Estimated by a model fitted to DFT

When Na_i-Zr_Hf in m-HfO2 is calculated with estimated DFT-HSE06, the binding energy (positive if they attract) (Zr_Hf(0) + Na_i(0) → Zr_Hf–Na_i(0)) is 0.33 eV.